Estimated by a model fitted to DFT

When the NbTe4 (111)/ZrMo2 (111) interface is calculated with ML-r2SCAN+rVV10, the work of separation (WoS) is 3.14 J/m².